Within ML-HSE06 hybrid DFT, Mn4In4Ni2Sb2O17 (Pm) is found to have an optical permittivity ε_opt of 4.2.
Within ML-r²SCAN and r²SCAN+rVV10, Sr4SnTe5 (I4) is found to have an optical permittivity ε_opt of 6.9.